Approximate values: calculated results with some random noise added.

For reference, the approximate r2SCAN with HSE06 band edges electron Schottky barrier for the Si(001)/TaS$_2$ interface (remark: this method failed its lab check) is 0.3 eV.
Here the diffusion barrier in the (2 0 1) plane (upper limit) for diffusion of interstitial chlorine in monoclinic Al$_2$O$_3$ (C2/m, #12, θ-phase, charge state -1) is given by approximate r2SCAN meta-GGA as 3.81 eV.
With approximate HSE06 hybrid DFT, the interface segregation energy E$_{seg}$ with respect to bulk Si for the Si$_{0.75}$Ge$_{0.25}$/Si(110) interface containing O interstitials (1.19×10¹⁴ atoms/cm²) (remark: the alloy is an ordered stand-in) is -0.17 eV.
Based on approximate r2SCAN meta-GGA, the work per unit area to separate the interface without relaxation for a crystalline ScZrC$_2$ gate electrode on a-HfO$_2$, with 7 O/nm² at the interface (remark: a learned potential made the glass) is estimated at about 3.1 J/m2.
The VBM of β-Al$_{0.5}$In$_{0.25}$Ga$_{1.25}$O$_3$ relative to β-Al$_{0.75}$Ga$_{1.25}$O$_3$ for the β-Al$_{0.5}$In$_{0.25}$Ga$_{1.25}$O$_3$/β-Al$_{0.75}$Ga$_{1.25}$O$_3$ heterojunction on β-Al$_{0.5}$In$_{0.25}$Ga$_{1.25}$O$_3$($\bar{2}$01) (remark: this method failed a lab check: barrier for holes), according to approximate dielectric-dependent hybrid+SOC, is about 0.28 eV.
